ML-HSE06 with spin–orbit coupling predicts that the Ga<sub>0.375</sub>Al<sub>0.625</sub>N/In<sub>0.125</sub>Al<sub>0.625</sub>Ga<sub>0.25</sub>N heterojunction (substrate: AlN(10−10)) has a predicted band gap E<sub>g</sub> of Al<sub>0.625</sub>Ga<sub>0.375</sub>N of 4.78 eV.

ML-r2SCAN gives ZrTaRu<sub>2</sub> in No. 123 a lowest plasma frequency ω<sub>p</sub> of 4.49 eV.

ML-r2SCAN predicts that La<sub>10</sub>Fe<sub>21</sub>Pt<sub>2</sub> in No. 166 has an ε<sub>2</sub> at 0.5 eV excluding the intraband (Drude) term of 82.

ML-r2SCAN gives Y<sub>12</sub>Cr<sub>6</sub>Ga<sub>9</sub>Co<sub>2</sub>Sb<sub>3</sub> in No. 65 a L* value of 74.9.

ML-r2SCAN gives Os2TiSi in Fm-3m a 11 component of the elastic stiffness tensor in Voigt notation of 515 GPa.

ML-r2SCAN+rVV10 with HSE06 band edges predicts that a cubic ScPtSb(110)/defect chalcopyrite ZnIn<sub>2</sub>Se<sub>4</sub>(001) stack, fit 2 has a conduction band offset ΔE<sub>c</sub> (positive if lower in ZnIn<sub>2</sub>Se<sub>4</sub>) of 0.56 eV.

ML-r2SCAN with HSE06 band edges gives Vac<sub>Cu</sub> in Cu<sub>2</sub>O(CN<sub>2</sub>) in No. 56 (remark: further charges may be stable) a (0/1-) thermodynamic transition level below the conduction band edge of 2.08 eV.

ML-r2SCAN predicts that Zn<sub>2</sub>V<sub>2</sub>O<sub>7</sub> in No. 5 has a mean atomic volume of 13.4 Å³/atom.